Estimated by a model fitted to DFT

| Crystal | Functional | Remark | Work of separation [J/m²] |
|---|---|---|---|
| Im-3m Li (110)/P4$_2$/mnm SnO$_2$ (101) interface | surrogate r²SCAN+rVV10 | this method failed a lab check: work of separation | 3.47 |